In place of calculations or measurements, all entries below give a machine-learned model's estimate of what the named method would yield. Some random noise has been added.

Turning to the N-Cu pair (NSi–CuSi) in silicon (Si), the ML-HSE06 hybrid DFT binding energy of the complex for neutral defects (positive if bound) amounts to 2.02 eV.
In this work, the solute segregation energy (energy with the dopant at its preferred interface site less that with it in the semiconductor) for a single Mo interstitial at the interface of Sc$_{3}$Si$_{5}$ (AlB2 type with ordered vacancies) on Si(100) (remark: an idealized interface) at the ML-r2SCAN meta-GGA level is -2.2 eV.
System: a pair made of the palladium interstitial and the chromium interstitial (Pd_{i}–Cr_{i}) in Ge; functional: ML-HSE06 hybrid DFT; E_bind (neutral pair from neutral constituents, energy cost of separating the pair): about 1.47 eV.
In this work, the relaxed work of separation (cost per unit area of detaching the film, with the impurity on the more favourable face) for Ir(001) deposited over C at 11.6 atoms per nm² on IrO$_{2}$(101) (remark: not checked against measurements) at the ML-r2SCAN meta-GGA level is 2.5 J m⁻².
When the Mo_i defect at the interface of Cu (fcc) on SiGe(110) (remark: an idealized interface) is treated with ML-r2SCAN meta-GGA, the interface segregation energy is about -1.7 eV.
The ML-HSE06 hybrid DFT result for the binding energy E_b (energy released on pairing) for neutral defects of Re on Ge's site next to interstitial Co in diamond-cubic Ge (Fd-3m) is 1.48 eV.
For a system consisting of Mg_Ge-Li_Si in zinc-blende Si0.5Ge0.5 (F-43m, an ordered alloy), the ML-HSE06 hybrid DFT E_b (neutral defects, isolated defects minus complex) is 1.92 eV.
The ML-HSE06 hybrid DFT functional places the Eb (positive if bound) for neutral pair from neutral constituents for Br on O's site next to interstitial Hf in alpha-SnO (P4/nmm) at -0.3 eV.
[ML-HSE06 hybrid DFT] The E_bind for neutral defects (> 0 is attractive) for the Ni_Si–N_Si center in zincblende Si₀.₅Ge₀.₅ (ordered mixed crystal) is 1.5 eV.
With the ML-HSE06 hybrid DFT functional, the incremental binding energy (separate cluster and interstitial minus the combined complex, all neutral) for the Mn interstitial held at a complex of one vacancy and two Bi on adjoining lattice sites in diamond-cubic Ge (Fd-3m, #227) works out to 2.30 eV.
